{"formula": "calcium nitride hydride (Ca2NH)", "sg": "Pnma", "case": "neutral missing N atom, N-rich", "xc": "ML-DFT-r2SCAN", "E_form [eV]": 3.34}
{"formula": "Sn5CaBa4O15", "sg": "P4/mmm", "case": "neutral missing O atom, O-rich", "xc": "ML-DFT-r2SCAN", "E_form [eV]": 4.12}